Estimates from a network trained on simulations for known or invented materials:

[ML-r2SCAN+rVV10] R-3c Cr2O3(01-12) on Fm-3m SrO(100) (remark: this method failed a lab check): W_sep = 1.3 J/m^2
[ML-r2SCAN+rVV10] AgC₄O₂Br₂ (space group P2₁/c): electron band mass = 2.5 mₑ
[ML-r2SCAN+U] Bi₂NiO₅ (space group Cc): K_0 = 109 GPa
[an ML model of the study of a defect (r2SCAN+rVV10, against HSE06's band edges)] BiInTe₃ (space group P2₁/m), Hᵢ (remark: further charges may be stable): ΔH_f of the defect at E_F = E_VBM + E_g/2 in its most favorable growth limit = 1.2 eV
[ML-r2SCAN+rVV10 with HSE06 band edges] Pm-3m FeCo(110) on P42/nmc ZrO2(100), fit 4 (remark: this method failed a lab check): electron barrier height = 1.7 eV
[ML-DD-RSH-CAM] strontium sulphide (space group Fm3̄m), V(S) (remark: further charges may be stable): (+1/0) charge transition level above the VBM = 3.4 eV
[ML-r2SCAN with HSE06 band edges] TiZn3 on AlN(0001) (remark: this method failed a lab check): electron barrier height = 2.6 eV
[ML-DFT-r2SCAN] ScPdAs (space group Pnma): K_0 = 130 GPa
[ML-DFT-r2SCAN] crystalline Nb3Ru on amorphous ZrO2 with 4.5 O/nm² between them (remark: a learned potential made the glass): work of separation with slabs frozen at the interface geometry = 3.4 J/m^2
[ML-DFT-r2SCAN] crystalline Mo₃Zr in contact with a-Al₂O₃ (remark: a learned potential made the glass; this method failed a lab check): metal gate effective work function = 3.9 eV
[ML-DFT-r2SCAN] Hf2CoAl (space group C2/m): G = 55 GPa
[ML-DFT-r2SCAN] Ta₂Nb₆Se₉S₃ (space group P1̄): Drude plasma frequency = 1.4 eV
[ML-r2SCAN+rVV10] melt-quenched amorphous TiO₂–Nb₂O₅–Ta₂O₅ (88.3 mol% TiO₂, 7.3 mol% Nb₂O₅, 4.5 mol% Ta₂O₅) (remark: a learned potential made the glass): formation energy per atom = -3.2 eV/atom
[ML-r2SCANh] Li8MnNi15O32 (space group C2/m): predicted band gap = 1.6 eV
[ML-DFT-HSE06] In₄TcSnO₁₀ (space group Cc): predicted band gap = 2.1 eV
[ML-r2SCAN+rVV10] Ga4Bi3Si (space group P-43m): enthalpy of formation = 0.1 eV/atom
[ML-r2SCAN+rVV10] Cs₂Pd₃Se₄ (space group Fddd): electron band mass = 1.1 mₑ
[ML-DFT-PBEsol] Na₄Ca₂At₃N₃ (space group Pmma): predicted band gap = 0.1 eV
[ML-DFT-r2SCAN] hafnium nickel tin (space group F4̄3m), at 300 K: monoisotopic lattice thermal conductivity = 20 W/mK
[ML-r2SCAN with hybrid band edges] a-Sm₀.₆Si₀.₄O₁.₇/GaN interface (remark: a learned potential made the glass; this method failed a lab check; 4f levels left out): conduction-edge offset (insulator minus the semiconductor) = 2.4 eV
[ML-DFT-r2SCAN] TmZr₃Si₂Sb₃Pd₂₀(116) (space group I4/mmm): work function φ = 4.5 eV
[ML-r2SCAN+rVV10] chalcopyrite BeGeAs₂: predicted band gap = 0.9 eV
[ML-r2SCAN+rVV10] GaSb₂S₄Cl (2L) (remark: this method failed a lab check): work of separation W_sep = 0.37 J/m^2
[ML-DFT-r2SCAN] HfTeO4 (space group I41/a): G = 56 GPa